These calculated values have been blurred a little, so none is exact.

[approximate r²SCAN] The highest transition-state energy among solute hops for P migration by the vacancy mechanism in NiSi (Pnma, orthorhombic, on Si's site, paired with a vacancy of Si) is 1.19 eV.
The short answer is that the approximate HSE06 highest transition-state energy among solute hops for diffusion of the F_O-Va_O complex in tetragonal ZrO2 (q=+3) (remark: The guest and the vacancy have formal charges of one sign, so they may repel, and be kept together only by the definition) is 0.14 eV.
For the highest transition-state energy among solute hops of diffusion of the N_Si-Va_Si complex in 3C-SiC (q=+1, unpaired electrons: 2) (remark: In r2SCAN a form with the empty site further from the guest, or the host further rearranged, lies up to 0.4 eV below the lowest compact form; In r2SCAN the search met a form with two or more host atoms on other elements' sites, 6.0 eV under the path's top; The r2SCAN search in 128 sites also met a path whose top is at only about 4.5 eV), approximate r²SCAN yields about 5.78 eV.
Density functional theory with approximate r²SCAN puts the highest transition-state energy among solute hops for diffusion of the In_Ta-Va_Ta complex in WC-type TaN at 1.52 eV.
Next is C migration by the vacancy mechanism in Al2O3 (C2/m, θ-phase, on O's site, paired with a vacancy of O, charge -2) (remark: At the highest saddle the closed shell isn't the lowest electronic state), where approximate HSE06 puts the highest transition-state energy among solute hops at about 2.8 eV.
This section concerns diffusion of the C_Si-Va_Si complex in Si (q=-1, unpaired electrons: 1), whose highest transition-state energy among solute hops in approximate HSE06 is about 2.8 eV.
The approximate HSE06 value of the highest transition-state energy among solute hops for diffusion of the In_Ca-Va_Ca complex in fluorite-type CaF2 (q=-1) is 2.11 eV.
Going by approximate HSE06, the highest transition-state energy among solute hops for diffusion of the Bi_Ge-Va_Ge complex in Ge (q=-2, unpaired electrons: 1) (remark: At the lowest form or the saddle a carrier is only weakly bound, and spreads over much of the supercell; The program warned of excitonic_instability at the lowest form or on the highest hop, so an electronic state may not be the lowest) should be 0.2 eV.
For the highest transition-state energy among solute hops for diffusion of the Fe_Al-Va_Al complex in AlN (q=-3, unpaired electrons: 5), the approximate HSE06 value is 1.4 eV.
Modelling diffusion of the Se_As-Va_As complex in AlAs (q=-2) with approximate HSE06, one finds that the highest transition-state energy among solute hops is 2.44 eV.
If approximate r²SCAN is used for diffusion of the As_Te-Va_Te complex in ZnTe (q=+1), the resulting highest transition-state energy among solute hops is about 2.4 eV.
The approximate HSE06 result for the highest transition-state energy among solute hops of C migration by the vacancy mechanism in Sc2O3 (Ia-3, bixbyite, on O's site, paired with a vacancy of O, charge 0) is 2.35 eV.
The approximate r²SCAN data give the highest transition-state energy among solute hops for Al migration by the vacancy mechanism in TiO2 (I41/amd, anatase, on Ti's site, paired with a vacancy of Ti, charge -5) (remark: The guest and the vacancy have formal charges of one sign, so they may repel, and be kept together only by the definition) as about 2.31 eV.
Turning to Ti migration by the vacancy mechanism in GeO2 (P42/mnm, rutile, on Ge's site, paired with a vacancy of Ge, charge -4), the approximate HSE06 highest transition-state energy among solute hops amounts to about 3.65 eV.
Using approximate HSE06, we find that the highest transition-state energy among solute hops for diffusion of the Al_Ga-Va_Ga complex in β-Ga2O3 (q=-3) (remark: r2SCAN's barrier changed by -0.31 eV from the smaller supercell to the larger, so it may not be converged in the cell's size) is 2.6 eV.
If approximate r²SCAN is used for B migration by the vacancy mechanism in TaC (Fm-3m, rock-salt, on C's site, paired with a vacancy of C), the resulting highest transition-state energy among solute hops is 4.40 eV.
For Ta migration by the vacancy mechanism in TiO2 (I41/amd, anatase, on Ti's site, paired with a vacancy of Ti, charge -3) (remark: The r2SCAN search in 96 sites also met a path whose top is at only about 2.3 eV), the highest transition-state energy among solute hops at the approximate HSE06 level of theory is about 2.14 eV.
